Estimates from a network trained on simulations for real and hypothetical materials (not simulated directly)

We ran ML-r²SCAN on Sr6CdZr(BO3)6 (R-3) and found that its phonon contribution to the Helmholtz free energy (T = 298 K) is 57 meV per atom. When Ba2Sr3B10Se20 (P1) is calculated with ML-r2SCAN+rVV10, the phonon contribution to the Helmholtz free energy (T = 298 K) is -4 meV per atom. We ran ML-r2SCAN+rVV10 on Mg2HgCdSe4 (I-42m) and found that its phonon contribution to the Helmholtz free energy (T = 298 K) is -40 meV per atom. When BaIn2Se2S2 (Cccm) is calculated with ML-r2SCAN+rVV10, the phonon contribution to the Helmholtz free energy (T = 298 K) is -37 meV per atom. We ran ML-r²SCAN on the aluminum tin sulfide Al2SnS (I-42d) and found that its phonon contribution to the Helmholtz free energy (T = 298 K) is -4 meV per atom. When the rubidium yttrium copper sulfide RbY2CuS4 (Cmcm) is calculated with ML-r2SCAN+rVV10, the phonon contribution to the Helmholtz free energy (T = 298 K) is -18 meV per atom. When Li3Ca3I10Cl (Cmcm) is calculated with ML-r2SCAN+rVV10, the phonon contribution to the Helmholtz free energy (T = 298 K) is -62 meV per atom. We ran ML-r²SCAN on ZrBa3 (Pmmn) and found that its phonon contribution to the Helmholtz free energy (T = 298 K) is -92 meV per atom. We ran ML-r²SCAN on Ba2ScSbO6 (Fm-3m) and found that its phonon contribution to the Helmholtz free energy (T = 298 K) is 27 meV per atom. We ran ML-r²SCAN on Rb2Zn3(SeO3)4 (C2/c) and found that its phonon contribution to the Helmholtz free energy (T = 298 K) is 15 meV per atom. We ran ML-r²SCAN on the Y-Mg-Sn compound YMg4Sn8 (P-1) and found that its phonon contribution to the Helmholtz free energy (T = 298 K) is -53 meV per atom. We ran ML-r²SCAN on La3SbO3 (C2/m) and found that its phonon contribution to the Helmholtz free energy (T = 298 K) is -13 meV per atom.